Estimates, from a fitted model

Columns: ML-estimated volume per atom [Å³]; ML-estimated melting point T_m [K]; ML-estimated shear modulus G [gigapascals]
SmFeSe$_2$IO$_6$ is 16.89 1100 23.6
Mg$_{0.3}$Bi$_2$Cu$_{0.7}$O$_4$ is 14.69 1200 30.8
Sr2YbV3SeO12 is 14.02 1600 35.5
RbHgCl$_3$ is 30.0 630 10.3
CrInSe$_3$ is 23.2 1200 22.0
Rb$_{0.3}$K$_{0.7}$PbI$_3$ is 41.9 680 6.9
Cs3Pr2Br9 is 37.2 1000 7.7
Sc3AlAg2 is 19.94 1400 38.2
Sm$_3$ScNiS$_7$ is 20.6 1700 37.3
Ta4YSe8 is 21.5 1900 44.1
YSi5Ir3 is 15.71 2000 86
K$_2$NaNbO$_4$ is 17.35 1200 16.7
GeSn$_6$O$_8$ is 18.31 1100 22.7
OsSe3NO2F3 is 17.90 560 11.4
Cr$_3$Ni$_3$P$_4$O$_{16}$ is 10.82 1700 63
Ag$_2$ZnC$_2$O$_6$ is 11.33 930 24.8